Ir(001) bonded to LaInO3(100) by ML-r2SCAN+rVV10 (remark: this method failed a lab check) → work of separation 2.29 J/m²
Cd(0001) bonded to Y2SiO5(−111) by ML-r2SCAN+rVV10 (remark: this method failed a lab check) → work of separation 0.66 J/m²